Estimates for ideal, clean interfaces

cubic HoTl(100) with a tetragonal iron platinum (001) overlayer was studied in estimated r2SCAN+rVV10, where its work of separation equals 4.1 J/m².

orthorhombic germanium difluoride (101) with a hexagonal iron monostannide (10-10) overlayer was studied in estimated r2SCAN+rVV10 (remark: this method failed a lab check: work of separation), where its work of separation equals 0.71 J/m².

cubic aluminum arsenide (110) with a tetragonal MnPd(110) overlayer was studied in estimated r2SCAN+rVV10 (remark: this method failed a lab check: work of separation), where its work of separation equals 1.92 J/m².

Within estimated r2SCAN+rVV10, β′-TaRu(111) with an orthorhombic Pd₃S(001) overlayer is found to have a work of separation of 4.28 J/m².

cubic rubidium selenide (110) with an orthorhombic SRO(010) overlayer was studied in estimated r2SCAN+rVV10 (remark: this method failed a lab check: work of separation), where its work of separation equals 0.95 J/m².

rhombohedral sodium yttrium sulfide (0001) with a titanium disilicide (001) [Fddd] overlayer was studied in estimated r2SCAN+rVV10 (remark: this method failed a lab check: work of separation), where its work of separation equals 0.35 J/m².

Within estimated r2SCAN+rVV10, Pm-3m VRh3(100) on Fm-3m TaN(100) is found to have a work of separation of 3.68 J/m².

P-6m2 MoP(10-10) on I4/mcm Co2B(211) was studied in estimated r2SCAN+rVV10, where its work of separation equals 3.83 J/m².